Properties predicted by machine learning for possibly hypothetical materials

ML-r²SCAN predicts that TiSc/a-Al2O3 (remark: a learned potential made the glass; this method failed a lab check) has a Φ_m,eff of 3.48 eV.

ML-r²SCAN predicts that Ni3Zn/a-HfO2 (remark: a learned potential made the glass; this method failed a lab check) has a Φ_m,eff of 4.13 eV.

ML-r²SCAN gives crystalline Ta3HfC4/a-Al2O3 (remark: a learned potential made the glass; this method failed a lab check) a Φ_m,eff of 3.79 eV.

ML-r²SCAN predicts that Cu3Zr/a-Al2O3 (remark: a learned potential made the glass; this method failed a lab check) has a Φ_m,eff of 3.90 eV.

ML-r²SCAN predicts that Au3Al/a-ZrO2, interfacial oxygen 7 nm⁻² (remark: a learned potential made the glass; this method failed a lab check) has a Φ_m,eff of 5.03 eV.

ML-r²SCAN gives Mg3Fe/a-SiO2 (remark: a learned potential made the glass; this method failed a lab check) a Φ_m,eff of 3.33 eV.

ML-r²SCAN gives FeLu/a-ZrO2 (remark: a learned potential made the glass; this method failed a lab check) a Φ_m,eff of 3.56 eV.

ML-r²SCAN gives crystalline NbWC2/a-Al2O3 (remark: a learned potential made the glass; this method failed a lab check) a Φ_m,eff of 4.07 eV.

ML-r²SCAN gives La3Pb/a-SiO2 (remark: a learned potential made the glass; this method failed a lab check) a Φ_m,eff of 3.17 eV.

ML-r²SCAN gives crystalline Sc3Zr/a-Al2O3, interfacial oxygen 4.5 nm⁻² (remark: a learned potential made the glass; this method failed a lab check) a Φ_m,eff of 3.28 eV.

ML-r²SCAN gives largely disordered AlTl/a-ZrO2 (remark: a learned potential made the glass; this method failed a lab check) a Φ_m,eff of 3.62 eV.

ML-r²SCAN predicts that FePd on amorphous ZrO2 (remark: a learned potential made the glass; this method failed a lab check) has a Φ_m,eff of 4.58 eV.